# A fitted model's guesses for possibly hypothetical materials

formula  space group  method  mean sound speed [km/s]
monoclinic PtIr2O6 (platinum iridium oxide)  C2/m  ML-r2SCAN  2.90
tetragonal Mo4PB  P4/mcc  ML-r2SCAN  4.38
monoclinic Mg2In3CrO8 (magnesium indium chromium oxide)  C2  ML-r2SCAN  3.87
Y2PdRhSi4  P63/mmc  ML-r2SCAN  3.61
tetragonal intermetallic CaCoRuGa2  I-4m2  ML-r2SCAN  2.61
monoclinic Lu3SbO3  C2/m  ML-r2SCAN  2.55
orthorhombic Tb2ZrO5 (terbium zirconium oxide)  Pnma  ML-r2SCAN  3.71
tetragonal Li5Ni2F12 (lithium nickel fluoride)  I4/mmm  ML-r2SCAN  3.42
monoclinic BaCaVO9P2  P21/c  ML-r2SCAN+U  3.53
orthorhombic Ti3U3KCs2Te15  Cmce  ML-r2SCAN+rVV10  1.59
monoclinic Mo3Nb5ZrSe12S5  Cm  ML-r2SCAN+rVV10  2.55
cubic intermetallic Sc2PdCu  Fm-3m  ML-r2SCAN+rVV10  2.82
tetragonal intermetallic SrAuIn2Al  I4mm  ML-r2SCAN  2.23
hexagonal Sr2CuAgSb2 (strontium copper silver antimonide)  P-6m2  ML-r2SCAN  2.61
rhombohedral La2Zr3Si4Rh2C  R3m  ML-r2SCAN  3.47
cubic SrSe (strontium selenide)  Fm-3m  ML-r2SCAN  2.88
rhombohedral AgZrS2 (silver zirconium sulfide)  R-3m  ML-r2SCAN  2.18
orthorhombic Cr3TaN (chromium tantalum nitride)  Cmcm  ML-r2SCAN  3.95
tetragonal Nb14TeW  P4/mmm  ML-r2SCAN  2.29
gamma-Zn11Rh2  -  ML-r2SCAN  2.75
orthorhombic CoZn2B2O6  Pccn  ML-r2SCAN  3.74
hexagonal CaPt4B (calcium platinum boride)  P6/mmm  ML-r2SCAN  2.30
tetragonal HgSnTl2Li6Ra3Se10  I-42m  ML-r2SCAN+rVV10  1.90
SrMnVO4  Cmcm  ML-r2SCAN+U  3.41